The numbers that follow are not calculations or measurements: all are machine-learned estimates of what the specified method would give. Some random noise has been added.

The entry for substitutional P on the Hf site in the first coordination shell of an extra Cu atom between lattice sites in monoclinic HfO2 records the estimated HSE06 binding energy (separated minus paired, all defects neutral) as 2.4 eV.
The estimated r2SCAN interfacial segregation energy for substitutional Sn located at the SiGe(001)/Ti5Si3 boundary (remark: an idealized interface) is -0.26 eV.
With exchange and correlation described by estimated HSE06, the neutral-pair binding energy (positive when the pair is more stable than its separate neutral parts) for the nearest-neighbour pair of one Hf atom in place of a host B atom and the Sb_B substitutional defect in BAs (F-43m) is about 1.1 eV.
With estimated HSE06, the attachment energy (one extra neutral interstitial joining a neutral cluster, positive if bound) for the defect in silicon made by adding interstitial H to a complex of one vacancy and three B on adjoining lattice sites is about 2.8 eV.
Our estimated HSE06 estimate of the neutral-pair binding energy for one Nb atom in an interstitial position as a nearest neighbour of an extra Ag atom between lattice sites in zinc-blende GaAs is 0.5 eV.
In this work, the neutral complex binding energy for one H atom in place of a host O atom and the Bi-on-Ge substitution in adjacent positions in the GeO2 (P42/mnm) lattice at the estimated HSE06 level is 2.20 eV.
Method: estimated HSE06; property: attachment energy (one extra neutral interstitial joining a neutral cluster, positive if bound); structure: Si containing an extra Cr atom between lattice sites attached to the vacancy-dopant cluster Be4V; value: 2.40 eV.
Within estimated r2SCAN, the interfacial segregation energy for substitutional Al on the Ge site at the interface between HfN (rock salt) and Ge(110) (remark: an idealized interface) comes to about 0.3 eV.
Using estimated HSE06, we find that the defect-defect binding energy for substitutional H on the O site in the first coordination shell of the Mo interstitial in Si2N2O (remark: all defects neutral) is 3.7 eV.
The table lists the estimated r2SCAN minimum segregation energy (interface minus semiconductor interior, at the most favourable site) for P substituting for Si located at the SiGe(110)/IrGa (relaxed from COD 1523837) boundary (remark: an idealized interface) as about -0.9 eV.
Modelling ZnS containing the O-on-S substitution and one H atom in an interstitial position as nearest neighbours with estimated HSE06, one finds that the neutral-state binding energy is 2.00 eV.
